Estimated by a model fitted to DFT

[surrogate r2SCAN] zinc-blende GaAs, P_int(+3): migration barrier = 1.34 eV
[estimated HSE06] monoclinic HfO2, Cu on Hf's site next to Li on Hf's site: neutral-state association energy = 1.24 eV
[surrogate HSE06] 2H-WS2, Sn at a site normally held by W immediately neighbouring Zr on the W sublattice: stabilization energy of the pair in Sn_W(-1) + Zr_W(-2) → Sn_W–Zr_W(-3) = -0.8 eV
[ML-estimated HSE06] zinc-blende SiGe, C_i defect paired with Br at a site normally held by Si at nearest-neighbour distance, an ordered alloy (remark: shallow levels aren't counted): energy of the +1/-1 transition below the conduction band bottom = 0.22 eV
[ML-HSE06] ZrO2 [P42/nmc], In in interstitial configuration [+3], tetragonal: rate-limiting migration barrier = 2.03 eV
[ML-HSE06] θ-Al2O3, nearest-neighbor pair of Sc in place of one Al atom and substitutional As on the O sublattice: binding energy of the +1 complex = 0.19 eV
[ML-r2SCAN] LaAlO3 [R-3c], iron migration by the interstitial mechanism, rhombohedral, charge 0: energy barrier for diffusion (excluding formation) = 1.25 eV
[surrogate HSE06] silicon, Bi replacing a Si atom paired with a Cl_Si substitution (remark: shallow levels aren't counted): ε(+2/+1) above the valence band maximum = 0.53 eV